SrCa3FeO5 (Immm), (001) surface, from the bulk band edges
functional: ML-r2SCAN+U
E_vac − E_VBM: 2.8 eV

C16H14N8S2 (P2_1/c, #14), (100) facet, from the bulk band edges
functional: ML-hybrid DFT (HSE06)
E_vac − E_VBM: 5.8 eV

F6HfSr (Cmme, #67), (201) facet, from the bulk band edges
functional: ML-hybrid DFT (HSE06)
E_vac − E_VBM: 10.6 eV

stannite Ag2S4SnZn, (001) facet, from the bulk band edges
functional: ML-r2SCAN+rVV10
E_vac − E_VBM: 5.1 eV

CaTa6Ag2O17 (Pnma), (101) surface, from the bulk band edges
functional: ML-DFT (r2SCAN)
E_vac − E_VBM: 6.7 eV

B8CdO14Sr (P2_1, #4), (100) facet, from the bulk band edges
functional: ML-hybrid DFT (HSE06)
E_vac − E_VBM: 8.4 eV

IrPS (Pbca), (001) surface, from the bulk band edges
functional: ML-DFT (r2SCAN)
E_vac − E_VBM: 6.1 eV

CsKCuAs (P21/m), (111) surface, from the bulk band edges
functional: ML-r2SCAN+rVV10
E_vac − E_VBM: 2.3 eV

CuEr2KSe4 (Cmcm, #63), (023) facet, from the bulk band edges
functional: ML-hybrid DFT (HSE06)
remark: 4f levels left out
E_vac − E_VBM: 5.0 eV

SrSbF5 (Pbcm), (100) surface, from the bulk band edges
functional: ML-DFT (r2SCAN)
E_vac − E_VBM: 7.4 eV

Ca2MoO6Sr (P2_1/c, #14), (100) facet, from the bulk band edges
functional: ML-hybrid DFT (HSE06)
E_vac − E_VBM: 6.6 eV

AsSc3Se6 (P6_3/mcm, #193), (21-30) facet, from the bulk band edges
functional: ML-hybrid DFT (HSE06)
E_vac − E_VBM: 5.6 eV

AgAlSnTe4 (I-4, #82), (100) facet, from the bulk band edges
functional: ML-DFT (r2SCAN)
E_vac − E_VBM: 5.4 eV

Ca3CuO6Pt (Fdd2, #43), (120) facet, from the bulk band edges
functional: ML-hybrid DFT (HSE06)
E_vac − E_VBM: 5.2 eV

O5PtSe2 (C2/c, #15), (100) facet, from the bulk band edges
functional: ML-r2SCAN+rVV10
E_vac − E_VBM: 5.2 eV

ordered Ba0.4Sr0.6Zn0.6Cd0.4S2 (Cmc2_1, #36), (310) facet, from the bulk band edges
functional: ML-hybrid DFT (HSE06)
E_vac − E_VBM: 5.4 eV

Fr2NpI6 (Fm-3m), (111) surface, from the bulk band edges
functional: ML-r2SCAN+rVV10
E_vac − E_VBM: 6.0 eV

As2Ca2OSr2 (I4/mmm, #139), (101) facet, from the bulk band edges
functional: ML-DFT (r2SCAN)
E_vac − E_VBM: 2.7 eV

Br2Hg2O2Sn (P2_1/c, #14), (10-2) facet, from the bulk band edges
functional: ML-r2SCAN+rVV10
E_vac − E_VBM: 6.2 eV

NiO (P3_221, #154), (10-11) facet, from the bulk band edges
functional: ML-r2SCAN+rVV10
E_vac − E_VBM: 5.3 eV

FMnPSr (P4/nmm, #129), (101) facet, from the bulk band edges
functional: ML-hybrid DFT (HSE06)
E_vac − E_VBM: 4.4 eV

F3OP (P-1, #2), (001) facet, from the bulk band edges
functional: ML-hybrid DFT (HSE06)
E_vac − E_VBM: 10.1 eV

O5Sc2Sr3Te (P4/mmm, #123), (001) facet, from the bulk band edges
functional: ML-hybrid DFT (HSE06)
E_vac − E_VBM: 6.3 eV

Ag2P3 (C2/m), (001) surface, from the bulk band edges
functional: ML-hybrid DFT (HSE06)
E_vac − E_VBM: 4.8 eV

Ba3NbO6 (P1, #1), (001) facet, from the bulk band edges
functional: ML-DFT (r2SCAN)
E_vac − E_VBM: 3.4 eV

Ca5ZnO6 (C2/m), (021) surface, from the bulk band edges
functional: ML-hybrid DFT (HSE06)
E_vac − E_VBM: 5.2 eV

Ba3Ho4O9 (R32), (10-11) surface, from the bulk band edges
functional: ML-DFT (r2SCAN)
remark: 4f levels left out
E_vac − E_VBM: 4.8 eV

ordered CsBa0.5Ca0.5Br3 (R-3, #148), (01-12) facet, from the bulk band edges
functional: ML-hybrid DFT (HSE06)
E_vac − E_VBM: 7.1 eV

CuO6Sc3 (C2/m, #12), (100) facet, from the bulk band edges
functional: ML-r2SCAN+U
E_vac − E_VBM: 6.8 eV

SrLaGaO4 (Cmcm), (010) surface, from the bulk band edges
functional: ML-DFT (r2SCAN)
E_vac − E_VBM: 4.5 eV

Eu4OCl6 (P63mc), (10-10) surface, from the bulk band edges
functional: ML-hybrid DFT (HSE06)
E_vac − E_VBM: 4.4 eV

CoCuGa2S4 (I-42m, #121), (102) facet, from the bulk band edges
functional: ML-hybrid DFT (HSE06)
E_vac − E_VBM: 6.2 eV